Estimates, from a fitted model

For each compound: ML-estimated band gap [electronvolts]; ML-estimated melting point [K]
Cu2ZnSn0.89Ge0.11O4 (space group I-4): 1.4 1331
TlSbP2S6: 2.3 782
CsHg0.98Tm0.02Cl1.5Br1.5: 2.8 688
AlYbSe3 (space group Cmcm): 1.7 1443
InAgCs2I6: 1.7 732
AgIn0.6Ga0.4Se2: 1.5 1135
As2CaIr2: 0.44 1627
Ba1.5B2Pb0.5S5: 2.8 1184
KTbMgSe3: 2.9 1479
CdAg2H4: 2.4 557
MnK2Br4 (space group I4/mmm): 4.4 815
Fe0.29Ge2.71O4: 2.7 1069
Eu2NiSi2Se6O: 1.7 1270
ReTl2Rb2Br2F6: 2.2 729
Be0.24Zn0.76O: 4.0 1988
CoBr3: 1.8 503
Gd2PCl3: 2.0 1290
WSe0.12Te1.88 (space group P-6m2): 0.60 1456
Nd0.95Gd0.05IO: 4.4 1709
In0.999B0.002S0.999: 1.9 1108
Bi2Se2.82S0.18: 0.52 960
Ti4Eu4SrO15: 3.0 2053
BaLu1.96Dy0.04Te4: 1.4 1691
Pd2CuLa2Ba5O11: 1.6 1874